# ML estimates for materials that may not exist

According to ML-HSE06+SOC, Si/Si0.5625Ge0.34375Sn0.09375 on GaAs(001) (remark: this method failed a lab check) has a valence-band edge of the first layer above that of the second layer of -0.27 eV.

At the ML-HSE06+SOC level, the GaAsP (25% P)/In0.6875Al0.3125As0.6875Sb0.3125 interface (substrate: AlSb(001)) (remark: this method failed a lab check) shows a valence-band edge of the first layer above that of the second layer of 0.19 eV.

According to ML-HSE06+SOC, MgSe/Al0.75Ga0.25As0.9375Sb0.0625 on Al0.75Ga0.25As(001) (remark: this method failed a lab check) has a valence-band edge of the first layer above that of the second layer of -1.68 eV.

At the ML-HSE06+SOC level, the In0.25Ga0.75As0.625Sb0.375/Al0.75Ga0.25As0.375Sb0.625 interface (substrate: InP(001)) (remark: this method failed a lab check) shows a valence-band edge of the first layer above that of the second layer of 0.18 eV.

At the ML-HSE06+SOC level, In0.6875Ga0.3125As/In0.3125Al0.6875As0.875P0.125 on InP(001) (remark: this method failed a lab check) shows a valence-band edge of the first layer above that of the second layer of 0.35 eV.

According to ML-HSE06+SOC, the InGaAs (12.5% In)/Al0.0625Ga0.9375As0.625Sb0.375 interface (substrate: Si0.125Ge0.875(110)) (remark: this method failed a lab check) has a valence-band edge of the first layer above that of the second layer of -0.47 eV.

According to ML-HSE06+SOC, AlAs0.875P0.125/Al0.5Ga0.5As0.5P0.5 on In0.0625Ga0.9375As(001) (remark: this method failed a lab check) has a valence-band edge of the first layer above that of the second layer of -0.19 eV.

At the ML-HSE06+SOC level, the In0.25Ga0.75As0.125P0.875/In0.5Al0.5As0.375P0.625 interface (substrate: InAs0.8125P0.1875(001)) (remark: this method failed a lab check) shows a valence-band edge of the first layer above that of the second layer of 0.33 eV.